Estimated by a model fitted to DFT

crystal  functional  work of separation [J/m²]
HoN(100) (Fm-3m) grown on NaInS2(10-14) (R-3m)  ML-estimated r2SCAN+rVV10  0.6
ThOTe(001) (P4/nmm) grown on KSnAs(10-10) (P63mc)  ML-estimated r2SCAN+rVV10  0.4